Ti3W5Co2 (103) surface (space group No. 123)
functional: ML-DFT-r2SCAN
WF: 4.3 eV